Formula & Method & Remark & Work of separation [J/m²] \\
\hline
YPd3(100) (Pm-3m) grown on TiAlN2(001) (P4/mmm) [rock salt (100)] & ML-r2SCAN+rVV10 & this method failed a lab check & 3.17 \\